# Approximate values from a learned model for materials that may not exist

With ML-DFT (r2SCAN), we obtain for AgFr5O2Te (P4/mmm, #123) an incompressibility of 16.8 GPa.